# A fitted model's guesses for possibly hypothetical materials (not first-principles results)

We ran ML-r²SCAN+rVV10 on amorphous Zr0.65Hf0.29Al0.06O1.97 (remark: a learned potential made the glass) and found that its mass density is 6.6 g/cc.
We ran ML-r2SCAN meta-GGA on cubic C1 Mn3 Sb2 (space group P4132, cubic) and found that its direction-averaged coefficient of linear thermal expansion (CLTE) at 300 K is 16 ppm/°C.
When triclinic B8 Ir1 Rh2 Ru8 Yb2 (space group P1, triclinic) is calculated with ML-r2SCAN meta-GGA, the ħω_p is 2.2 eV.
When the (201) surface plane of monoclinic Au1 Ga1 O1 Y4 (space group C2/m, monoclinic) is calculated with ML-BEEF-vdW, on RPBE's structures, the energy of adsorption Ead of oxygen at the BEEF-vdW level is -3.3 eV.
We ran ML-r²SCAN+rVV10 on monoclinic Ag2 Ge1 Hg2 O5 (space group P2/c, monoclinic) and found that its formation energy per atom is -0.8 eV atom⁻¹.
We ran ML-r2SCAN meta-GGA on monoclinic Bi5 Cd1 O10 Sc1 (space group P21/c, monoclinic) and found that its formation energy per atom is -1.6 eV atom⁻¹.
We ran ML-r²SCAN+rVV10 on BaSiF6(10-10) with a SrO(100) overlayer (remark: this method failed a lab check) and found that its work of separation (WoS) is 0.4 J m-2.
We ran ML-r²SCAN+rVV10 on the (102) surface of Cs4Ag2BiSb (space group I41/amd) and found that its IP is 2.3 eV.